Estimated by a model fitted to DFT

| Crystal | Theory | Remark | Work of separation [J/m²] |
|---|---|---|---|
| film of GaSb(100) on LaSF(001) | surrogate r2SCAN+rVV10 | - | 0.42 |
| film of Sn(100) on Na2O(111) | surrogate r2SCAN+rVV10 | this method failed a lab check: work of separation | 0.44 |
| film of BaNiO3(10-10) on SnNb2O6(100) | surrogate r2SCAN+rVV10 | - | 1.39 |
| film of Ni3Sn4(100) on RbHoSe2(10-11) | surrogate r2SCAN+rVV10 | this method failed a lab check: work of separation | 0.95 |
| film of SrCu2O2(100) on Nb2O5(100) | surrogate r2SCAN+rVV10 | - | 1.56 |
| Bi(0001) on CaO(001) (rock salt structure) | surrogate r2SCAN+rVV10 | this method failed a lab check: a work of adhesion's change between two substrates | 0.4 |
| film of TaN(10-10) [P-62m] on ThRh3(111) | surrogate r2SCAN+rVV10 | - | 4.81 |
| PtSi(111)–CuAu(101) interface | surrogate r2SCAN+rVV10 | this method has passed no lab check, and failed one on pairs that react | 2.26 |
| film of GaSe(0001) [P6_3/mmc] on GaP(110) | surrogate r2SCAN+rVV10 | - | 0.21 |
| film of AlTi4N3(0001) on Zn(0001) | surrogate r2SCAN+rVV10 | - | 3.34 |
| film of Li(110) on BaAgP(0001) | surrogate r2SCAN+rVV10 | this method failed a lab check: work of separation | 0.76 |
| film of ThRh3(100) on PbF4(001) | surrogate r2SCAN+rVV10 | this method failed a lab check: work of separation | 7.02 |
| film of YB6(110) on NdOCl(001) | surrogate r2SCAN+rVV10 | this method failed a lab check: work of separation | 0.65 |
| P6/mmm LaCu2(10-11) on I4/mmm ZrAl3(001) | surrogate r2SCAN+rVV10 | - | 2.62 |
| film of TaRu(110) on Cr3C(010) | surrogate r2SCAN+rVV10 | - | 5.74 |
| film of NdZn(110) on CoSn2(110) | surrogate r2SCAN+rVV10 | - | 2.26 |
| film of In(001) on DyH2(110) | surrogate r2SCAN+rVV10 | - | 1.26 |
| film of Mo2B(001) on HfSiS(001) | surrogate r2SCAN+rVV10 | - | 2.83 |
| Pnma Ni2Ge(001) on R-3m CuRhO2(10-14) | surrogate r2SCAN+rVV10 | this method failed a lab check: work of separation | 2.44 |
| film of Mo2C(010) on HgIn(01-12) | surrogate r2SCAN+rVV10 | - | 2.37 |
| P-6m2 WC(10-10) on Fd-3m LaNi2(110) | surrogate r2SCAN+rVV10 | - | 4.03 |
| film of hexagonal Co(10-11) on ScAlN2(100) [wurtzite (11-20)] | surrogate r2SCAN+rVV10 | this method failed a lab check: work of separation | 2.41 |
| film of PbO(100) on Li2CN2(101) | surrogate r2SCAN+rVV10 | - | 0.3 |
| Fm-3m Al(110) on C2/m TaAs2(10-1) | surrogate r2SCAN+rVV10 | - | 1.46 |
| film of SrHg(100) on Sm2O2Se(01-11) | surrogate r2SCAN+rVV10 | this method failed a lab check: work of separation | 1.49 |
| film of Gd2BiO2(101) on NbTe2(10-1) | surrogate r2SCAN+rVV10 | - | 0.57 |
| film of CaMg2As2(0001) on HfSe2(0001) | surrogate r2SCAN+rVV10 | - | 0.48 |
| film of Mo(110) on Pd(111) | surrogate r2SCAN+rVV10 | - | 5.1 |
| film of Cu(100) on SrGa4O7(110) | surrogate r2SCAN+rVV10 | this method failed a lab check: work of separation | 1.44 |
| P63/mmc WS2(0001) on Pmmm KAuO2(001) | surrogate r2SCAN+rVV10 | - | 0.18 |
| film of CuAu(101) on YSi(010) | surrogate r2SCAN+rVV10 | - | 2.69 |
| film of PtTe2(0001) on K3Sb(0001) | surrogate r2SCAN+rVV10 | this method failed a lab check: work of separation | 0.45 |